Surrogate-model predictions

[ML-estimated HSE06] HfO2 (Pca21), Ta on the Hf site complexed with a K interstitial: binding energy (positive if they attract) (between neutral defects) = 1.17 eV
[surrogate HSE06] beta-Si3N4 (P63/m), Br on the N site complexed with a Si-on-N antisite: binding energy (positive if they attract) (Br_N(0) + Si_N(-1) → Br_N–Si_N(-1)) = 0.62 eV
[ML-predicted HSE06] sphalerite (ZnS), Fe interstitial complexed with a H interstitial: binding energy (positive if they attract) (between neutral defects) = 1.68 eV
[estimated HSE06] wurtzite GaN, In on the Ga site complexed with a vacant N site: binding energy (positive if they attract) (In_Ga(0) + v_N(+3) → In_Ga–v_N(+3)) = 0.08 eV
[estimated HSE06] hexagonal BN, F on the N site complexed with a vacant N site: binding energy (positive if they attract) (F_N(+2) + v_N(+1) → F_N–v_N(+3)) = -1.85 eV
[estimated HSE06] anatase (TiO2), I on the O site complexed with a Fe interstitial: binding energy (positive if they attract) (I_O(+1) + Fe_i(+2) → I_O–Fe_i(+3)) = -0.16 eV
[ML-predicted HSE06] C (Fd-3m), O substitutional complexed with a Sb substitutional: binding energy (positive if they attract) (between neutral defects) = 5.8 eV
[ML-estimated HSE06] alpha-quartz SiO2 (P3221), As on Si's site next to Na on Si's site: binding energy (positive if they attract) (As_Si(+1) + Na_Si(-3) → As_Si–Na_Si(-2)) = 3.37 eV